Surrogate-model predictions

Q: What does surrogate HSE06 give for a single Au atom replacing Si and Pd occupying one Si site on neighbouring sites in diamond cubic Si (Fd-3m) (remark: shallow levels aren't counted)?
A: The energy of the 0/-1 transition above the valence band top is 0.6 eV.